Estimates for ideal, clean interfaces

Compound; Theory; Remark; Result
Pd3Sn(111) on AlTi4N3(0001); surrogate r2SCAN+rVV10; -; separation work 4.28 J/m^2
NiSb(0001) on BaAg5(0001); surrogate r2SCAN+rVV10; -; separation work 2.17 J/m^2
Ni2In3(10-10) on Ti(0001); surrogate r2SCAN+rVV10; -; separation work 3.86 J/m^2
Pnma CaH2(001) on Pnma GeS(100); surrogate r2SCAN+rVV10; -; separation work 0.53 J/m^2
KCuO2(010) on AlInN2(010) [wurtzite (10-10)]; surrogate r2SCAN+rVV10; -; separation work 0.53 J/m^2
hexagonal La(0001) on ZnGeN2(100); surrogate r2SCAN+rVV10; this method failed a lab check: work of separation; separation work 2.93 J/m^2
hexagonal MoS2(0001) on CdTe(111)A; surrogate r2SCAN+rVV10; -; separation work 0.28 J/m^2
Hf5Te4(100) on ZnSiAs2(110); surrogate r2SCAN+rVV10; this method failed a lab check: work of separation; separation work 0.9 J/m^2
Pnma Fe3C(110) on P4/mbm V3B2(110); surrogate r2SCAN+rVV10; -; separation work 5.59 J/m^2
Os(0001) on ZrSi(210); surrogate r2SCAN+rVV10; this method has passed no lab check, and failed one on pairs that react; ideal work of separation (W_sep) 3.94 J/m^2
P4/nmm SrHCl(001) on P4/nmm AgLaOS(102); surrogate r2SCAN+rVV10; -; separation work 0.67 J/m^2
Mo3Ga(100) on SiO2(001) [P41212]; surrogate r2SCAN+rVV10; this method failed a lab check: work of separation; separation work 3.2 J/m^2